Surrogate-model predictions

ML-estimated r²SCAN+rVV10 predicts that Na2PtO2(001) grown on YNiBi(100) has a work of separation of 1.17 J/m².

ML-estimated r²SCAN+rVV10 gives Mo3B2(100) grown on PtGe2(110) a work of separation of 3.35 J/m².

ML-estimated r²SCAN+rVV10 predicts that Pd3S(001) grown on HgCdO2(11-1) (remark: this method failed a lab check: work of separation) has a work of separation of 1.4 J/m².

ML-estimated r²SCAN+rVV10 gives P4/mmm FePt(101) on P-62m Pt2Ge(10-10) a work of separation of 3.31 J/m².

ML-estimated r²SCAN+rVV10 predicts that Pb(111) grown on CsPbF3(100) (remark: this method failed a lab check: work of separation) has a work of separation of 0.35 J/m².

ML-estimated r²SCAN+rVV10 gives Al(100) grown on Zr5Te4(110) a work of separation of 1.12 J/m².

ML-estimated r²SCAN+rVV10 gives Fm-3m CoSi2(110) on Fm-3m Cs2GeF6(110) (remark: this method failed a lab check: work of separation) a work of separation of 0.49 J/m².

ML-estimated r²SCAN+rVV10 predicts that P4/nmm InBi(001) on P212121 ZnO2H2(101) (remark: this method failed a lab check: work of separation) has a work of separation of 0.44 J/m².

ML-estimated r²SCAN+rVV10 gives YbIn(100) grown on KLaS2(10-11) (remark: this method failed a lab check: work of separation) a work of separation of 0.79 J/m².

ML-estimated r²SCAN+rVV10 predicts that Im-3m W(110) on P212121 Ag2SiO3(011) (remark: this method failed a lab check: work of separation) has a work of separation of 2.66 J/m².

ML-estimated r²SCAN+rVV10 predicts that R-3m Pt2Te3(0001) on P63/mmc Sc2O2S(0001) (remark: this method failed a lab check: work of separation) has a work of separation of 0.27 J/m².

ML-estimated r²SCAN+rVV10 gives Zr5Al3C(0001) grown on Nb6C5(110) a work of separation of 4.4 J/m².